# Surrogate-model predictions for materials that may not exist (not simulated directly)

ML-r²SCAN+rVV10 gives Fm-3m ZrN(100) on R-3m RbTmO2(0001) (remark: this method failed a lab check) a work of separation of 0.23 J/m².

ML-r²SCAN+rVV10 predicts that Ta₂C (0001) (P-3m1) on a CaS (100) (Fm-3m) substrate (remark: this method failed a lab check) has a work of separation of 1.36 J/m².

ML-r²SCAN+rVV10 gives Fm-3m BaSe(100) on Fd-3m B(100) (remark: this method failed a lab check) a work of separation of 1.00 J/m².

ML-r²SCAN+rVV10 gives NaF (100) (Fm-3m) on a Ge (100) (Fd-3m) substrate, fit 4 (remark: this method failed a lab check) a work of separation of 0.26 J/m².